Hf₂LuMgNO₅ [P2₁], Nb-on-Lu substitution by ML-r²SCAN with HSE06 band edges (remark: further charges may be stable) => trap level E_t − E_v (+/0) 3.50 eV
Ba₂GaGdS₅ [P3m1], Dy-on-Ba substitution by ML-HSE06 (remark: further charges may be stable; 4f levels left out) => trap level E_t − E_v (+/0) 2.18 eV
Al₂GdO₉Sc₂Y [P1̄], Hf-on-Sc substitution by ML-HSE06 (remark: further charges may be stable) => trap level E_t − E_v (+/0) 5.64 eV
Rb₃Sb [P6₃/mmc], O-on-Sb substitution by ML-r²SCAN+rVV10 with HSE06 band edges (remark: further charges may be stable) => trap level E_t − E_v (+/0) 0.58 eV
F₃Ga [Cmcm], Ti-on-Ga substitution by ML-HSE06 (remark: further charges may be stable) => trap level E_t − E_v (+/0) 4.93 eV
orthorhombic perovskite O₃ScY, I-on-O substitution by ML-HSE06 (remark: further charges may be stable) => trap level E_t − E_v (+/0) 5.40 eV
CdGeP₂ [I4̄2d], Er-on-Cd substitution by ML-r²SCAN with HSE06 band edges (remark: further charges may be stable; 4f levels left out) => trap level E_t − E_v (+/0) 1.62 eV
MgBeS2 [Pmn21], interstitial Be by ML-HSE06 (remark: further charges may be stable) => trap level E_t − E_v (+/0) 3.35 eV
CsTaB2O6 [Pmn21], Co on Ta's site by ML-r²SCAN with HSE06 band edges (remark: further charges may be stable) => trap level E_t − E_v (+/0) 1.09 eV
Ca₂O₈Pt₃ [R3̄m], Cl-on-O substitution by ML-DD-RSH-CAM (remark: further charges may be stable) => trap level E_t − E_v (+/0) 1.86 eV
As₄CdGe₂Mg [I4̄], C-on-As substitution by ML-HSE06 (remark: further charges may be stable) => trap level E_t − E_v (+/0) 0.01 eV
CaNa₂S₄Sn [I4̄2m], Sn-site vacancy by ML-HSE06 (remark: further charges may be stable) => trap level E_t − E_v (+/0) 1.71 eV
ScVO4 [I41/amd], interstitial Li by ML-r²SCAN with HSE06 band edges (remark: further charges may be stable) => trap level E_t − E_v (+/0) 3.55 eV
GeMgS₃ [C2/m], Ge-on-Mg antisite defect by ML-r²SCAN+rVV10 with HSE06 band edges (remark: further charges may be stable) => trap level E_t − E_v (+/0) 1.16 eV
LiN₃Si₂ [Cmc2₁], Si-on-Li antisite defect by ML-HSE06 (remark: further charges may be stable) => trap level E_t − E_v (+/0) 3.91 eV
CuO₂Sc [P6₃/mmc], H in an interstitial position by ML-r²SCAN with HSE06 band edges (remark: further charges may be stable) => trap level E_t − E_v (+/0) 1.35 eV
AlGa₇O₁₂ [P1̄], Si-on-Ga substitution by ML-r²SCAN with HSE06 band edges (remark: further charges may be stable) => trap level E_t − E_v (+/0) 4.37 eV
BiLaO₅Ru [Pnma], N-on-O substitution by ML-DD-RSH-CAM (remark: further charges may be stable) => trap level E_t − E_v (+/0) 0.74 eV
GeMgO₃ [Cmcm], H in an interstitial position by ML-HSE06 (remark: further charges may be stable) => trap level E_t − E_v (+/0) 4.64 eV
As₄BaGa₄S [R3m], S-on-As antisite defect by ML-r²SCAN with HSE06 band edges (remark: further charges may be stable) => trap level E_t − E_v (+/0) 1.21 eV
orthorhombic Mo₃O₁₂Sc₂, I-on-O substitution by ML-HSE06 (remark: further charges may be stable) => trap level E_t − E_v (+/0) 3.92 eV
Cd₃Te₄Zn [P4̄3m], Te self-interstitial by ML-HSE06 (remark: further charges may be stable) => trap level E_t − E_v (+/0) 0.33 eV
Al₄CaS₇ [Pmn2₁], Tb-on-Ca substitution by ML-r²SCAN with HSE06 band edges (remark: further charges may be stable; 4f levels left out) => trap level E_t − E_v (+/0) 3.52 eV
double perovskite DyNbO₆Sr₂, Dy-on-Sr antisite defect by ML-r²SCAN with HSE06 band edges (remark: further charges may be stable; 4f levels left out) => trap level E_t − E_v (+/0) 4.34 eV
AsCa₄Li₄Sb₃ [Pm], La-on-Ca substitution by ML-r²SCAN with HSE06 band edges (remark: further charges may be stable) => trap level E_t − E_v (+/0) 1.14 eV
InTaO4 [P2/c], interstitial O by ML-HSE06 (remark: further charges may be stable) => trap level E_t − E_v (+/0) 1.07 eV
Cu₂O₂Sr [I4₁/amd], H in an interstitial position by ML-r²SCAN with HSE06 band edges (remark: further charges may be stable) => trap level E_t − E_v (+/0) 1.85 eV
LaO₆ScSrZr [Pc], O-site vacancy by ML-r²SCAN with HSE06 band edges (remark: further charges may be stable) => trap level E_t − E_v (+/0) 4.40 eV
AcCd₃CrCu₉MoO₁₈ [P312], O-site vacancy by ML-r²SCAN with HSE06 band edges (remark: further charges may be stable) => trap level E_t − E_v (+/0) 1.45 eV
O₁₅Pd₅Sr₆ [C2], H in an interstitial position by ML-DD-RSH-CAM (remark: further charges may be stable) => trap level E_t − E_v (+/0) 2.09 eV
Pr₄S₁₂Si₃ [R3c], P-on-Si substitution by ML-r²SCAN+rVV10 with HSE06 band edges (remark: further charges may be stable; 4f levels left out) => trap level E_t − E_v (+/0) 2.24 eV
P4ON6 [Pnnm], S on O's site by ML-DD-RSH-CAM (remark: further charges may be stable) => trap level E_t − E_v (+/0) 1.37 eV